Surrogate-model predictions for real and hypothetical materials (not simulated directly)

When amorphous Al39Ba36Hf25 oxynitride with 64% N is calculated with ML-r²SCAN+rVV10 (remark: a learned potential made the glass), the Young's modulus is 83 GPa. We ran ML-r²SCAN+rVV10 on amorphous B29Te39Se22S10 (remark: a learned potential made the glass) and found that its Young's modulus is 20.9 GPa. We ran ML-r2SCAN on non-crystalline Al$_{27}$Cu$_{43}$Mo$_{24}$Zr$_{6}$ (remark: a learned potential made the glass; the modulus is about 15% above a fully relaxed glass's) and found that its Young's modulus is 125 GPa. When amorphous W63Ti37 is calculated with ML-r2SCAN (remark: a learned potential made the glass; the modulus is about 15% above a fully relaxed glass's), the Young's modulus is 157 GPa. We ran ML-r²SCAN+rVV10 on amorphous Ge37As5Se58 (remark: a learned potential made the glass) and found that its Young's modulus is 21.5 GPa. When B$_{19}$Mg$_{29}$Nb$_{30}$Se$_{22}$ glass is calculated with ML-r²SCAN+rVV10 (remark: a learned potential made the glass), the Young's modulus is 87 GPa. When Ge$_{3}$Se$_{31}$Te$_{66}$ glass is calculated with ML-r²SCAN+rVV10 (remark: a learned potential made the glass), the Young's modulus is 17.6 GPa. When Ge$_{24}$Se$_{13}$Te$_{63}$ glass is calculated with ML-r²SCAN+rVV10 (remark: a learned potential made the glass), the Young's modulus is 19.0 GPa. When AlScO$_{x}$N$_{y}$ glass (Al:Sc = 83:17, O:N = 92:8) is calculated with ML-r²SCAN+rVV10 (remark: a learned potential made the glass), the Young's modulus is 156 GPa. When Ta$_{0.77}$B$_{0.2}$Si$_{0.03}$O$_{2.285}$ glass is calculated with ML-r²SCAN+rVV10 (remark: a learned potential made the glass), the Young's modulus is 83 GPa. When amorphous Zr59Ni16B13Co12 is calculated with ML-r2SCAN (remark: a learned potential made the glass; the modulus is about 15% above a fully relaxed glass's), the Young's modulus is 88 GPa. We ran ML-r²SCAN+rVV10 on Si$_{0.82}$Zr$_{0.09}$Al$_{0.06}$B$_{0.03}$O$_{1.955}$ glass (remark: a learned potential made the glass) and found that its Young's modulus is 66 GPa. When amorphous Ge40Sb9Se37Te14 is calculated with ML-r²SCAN+rVV10 (remark: a learned potential made the glass), the Young's modulus is 27.1 GPa. When amorphous Ni67W33 is calculated with ML-r2SCAN (remark: a learned potential made the glass; the modulus is about 15% above a fully relaxed glass's), the Young's modulus is 172 GPa. We ran ML-r²SCAN+rVV10 on S$_{11}$Sb$_{37}$Se$_{48}$Te$_{4}$ glass (remark: a learned potential made the glass) and found that its Young's modulus is 19.5 GPa. When Ge$_{15}$Se$_{81}$Sn$_{4}$ glass is calculated with ML-r²SCAN+rVV10 (remark: a learned potential made the glass), the Young's modulus is 13.3 GPa. We ran ML-r2SCAN on non-crystalline Cu$_{3}$Ti$_{31}$W$_{66}$ (remark: a learned potential made the glass; the modulus is about 15% above a fully relaxed glass's) and found that its Young's modulus is 164 GPa. When Ge$_{12}$Sb$_{21}$Se$_{67}$ glass is calculated with ML-r²SCAN+rVV10 (remark: a learned potential made the glass), the Young's modulus is 16.8 GPa. We ran ML-r2SCAN on non-crystalline Fe$_{63}$Nb$_{17}$Ta$_{20}$ (remark: a learned potential made the glass; the modulus is about 15% above a fully relaxed glass's) and found that its Young's modulus is 141 GPa. When SiZrLaO$_{x}$N$_{y}$ glass (Si:Zr:La = 37:35:28, O:N = 82:18) is calculated with ML-r²SCAN+rVV10 (remark: a learned potential made the glass), the Young's modulus is 101 GPa. When SiZrCaO$_{x}$N$_{y}$ glass (Si:Zr:Ca = 72:22:6, O:N = 81:19) is calculated with ML-r²SCAN+rVV10 (remark: a learned potential made the glass), the Young's modulus is 96 GPa. When amorphous C38H62 at 2.461 g/cm³ is calculated with ML-r²SCAN+rVV10 (remark: a learned potential made the glass), the Young's modulus is 369 GPa. When amorphous Ta92H8 at 2.201 g/cm³ is calculated with ML-r²SCAN+rVV10 (remark: a learned potential made the glass), the Young's modulus is 148 GPa. When B–H glass (59 at.% B and 41 at.% H, mass density 1.595 g cm⁻³) is calculated with ML-r²SCAN+rVV10 (remark: a learned potential made the glass), the Young's modulus is 99 GPa.